Crystal  Space group  Functional  Conduction-band effective mass [mₑ]
RbKAgSeCl  P4/nmm  ML-r²SCAN+rVV10  0.30
Sr6Ge2NF  P1  ML-r²SCAN+rVV10  0.226
Sr3La4Cd3Ru2S3O20  P1  ML-DFT-r2SCAN  1.75
Ga2AsSe2  C2/m  ML-r²SCAN+rVV10  0.261
Nb4O11  Pc  ML-r²SCAN+U  2.06
BaRh2(SeO3)4  #13  ML-DFT-r2SCAN  1.95
La5HoGa3B4O23  #1  ML-DFT-r2SCAN  8.9
ZnFeCuF6  #206  ML-r²SCAN+U  9.1
Sr3Ga2N4  #15  ML-DFT-r2SCAN  0.258
KNa3Sb4As4S8  #1  ML-r²SCAN, over all directions  0.72
HfGe7Br14Cl16  #2  ML-r²SCAN+rVV10  3.8
B18H12Br2N2O4  P-1  ML-r²SCAN+rVV10  4.6
AcH2I  #164  ML-r²SCAN+rVV10  0.84
K3Sr8Al4Bi3O21  C2/m  ML-DFT-r2SCAN  1.09
KTl2BiBr6  #146  ML-r²SCAN+rVV10  1.55
CaBi15Ti12O48  P1  ML-DFT-r2SCAN  4.9
CeH2Br2  #166  ML-r²SCAN+rVV10  34
Ca4Bi2S  #142  ML-r²SCAN+rVV10  0.38
sodium octafluorotantalate  #15  ML-DFT-r2SCAN  21.9
SrGa4O7  #176  ML-r²SCAN, without spin-orbit coupling, over all directions  0.32
Ca2MnTiO5  #46  ML-r²SCAN+U  1.31
PbHgF6  #148  ML-r²SCAN+U  0.50
Ag2In2GeSe6  #174  ML-r²SCAN+rVV10  0.162
SrRuV2O8  C2/c  ML-DFT-r2SCAN  8.7